Formula; Space group; System; Method; Remark; Result
triclinic Ag2Cu(NO3)4; P-1; (010)-oriented surface, from the bulk band edges; ML-DFT-r2SCAN; -; VBM depth below vacuum 6.91 eV
Pnma LaYO3(110) on I4/mcm Zr2Ni(211); -; -; ML-r2SCAN+rVV10; this method failed a lab check; W_sep 2.21 J m⁻²
orthorhombic RbKPdAs; Ama2; -; ML-r2SCAN+rVV10; -; formation energy -0.45 eV/atom
amorphous Sc94P6 oxide; -; -; ML-r2SCAN with HSE06's shift; "a learned potential made the glass; this method failed a lab check"; estimated E_g (Tauc) 5.40 eV
orthorhombic RbAgAu2Br4; I222; -; ML-r2SCAN+rVV10; -; hole eff. mass 1.03 m₀
F-43m GaSb(110) on Fm-3m Cs2PbCl6(110); -; -; ML-r2SCAN+rVV10 with HSE06 band edges; -; valence band offset ΔE_v (positive if lower in Cs2PbCl6) 2.37 eV
triclinic CaInSb4IO8; P1; -; ML-r2SCAN+rVV10; -; bulk modulus 37.5 GPa
amorphous Te68Hf26W6 oxide; -; -; ML-r2SCAN with HSE06's shift; "a learned potential made the glass; this method failed a lab check"; estimated E_g (Tauc) 3.70 eV
1L palladium disulfide on a niobium(100) electrode; -; -; ML-r2SCAN+rVV10 with HSE06 band edges; this method failed a lab check; Schottky barrier Φ_n 1.39 eV
cubic TiNbWIr; F-43m; -; ML-DFT-r2SCAN; -; plasma energy ħω_p 3.19 eV
orthorhombic Mg3MoP4; Pmn21; interstitial P; ML-r2SCAN with HSE06 band edges; further charges may be stable; trap level E_t − E_v (0/−) 1.26 eV
monoclinic Y4Sc2C3S3; C2/c; neutral C monovacancy, C-rich growth conditions; ML-DFT-r2SCAN; -; E_form 0.82 eV
tetragonal Au3SbO4; I-42m; -; ML-DFT-r2SCAN; -; estimated band gap E_g 0.00 eV
amorphous Te40Ni34Ti21Al5 oxide; -; -; ML-r2SCAN with HSE06's shift; "a learned potential made the glass; this method failed a lab check"; estimated E_g (Tauc) 3.71 eV
NaMgBiTeO6; Pna21; (100) surface; ML-DFT-r2SCAN; -; VBM depth below vacuum 6.11 eV
amorphous W15.5Si9.4Ta2.8O72.3; -; -; ML-r2SCAN+rVV10; a learned potential made the glass; ΔE_form -2.49 eV/atom